tin dioxide (110) (P42/mnm) grown on strontium zirconate (100) (Pm-3m), lattice match 3 by ML-r²SCAN+rVV10 with HSE06 band edges => valence band offset of the film with respect to the substrate -0.89 eV
SrGaF5 [I4/m] by ML-DFT (r2SCAN) => shear modulus 26.2 GPa
I2MoO10Y2 [P21/c], Mo-on-I antisite defect (Mo_I) by ML-r²SCAN+rVV10 with HSE06 band edges (remark: further charges may be stable) => transition level ε(-/0) measured from the VBM 3.09 eV
Pd3Sn (100) (Pm-3m)/magnesium oxide (100) (Fm-3m) by ML-r²SCAN+rVV10 with HSE06 band edges (remark: this method failed a lab check) => electron barrier height 3.91 eV
Co6Fe11Nb2(211) surface [I4/mmm] by ML-DFT (r2SCAN) => E_vac − EF 4.28 eV
amorphous tantalum yttrium oxide (Ta0.63Y0.37O2.13) by ML-r²SCAN+rVV10 (remark: a learned potential made the glass) => formation energy relative to the pure elements -3.35 eV atom⁻¹
SrPr2NiO5 [Immm], (011) surface, from the bulk band edges by ML-hybrid DFT (HSE06) (remark: 4f levels left out) => ionization potential 3.77 eV
CoIrRe3 [Cmcm] by ML-DFT (r2SCAN) => bare plasma frequency ωpl 4.08 eV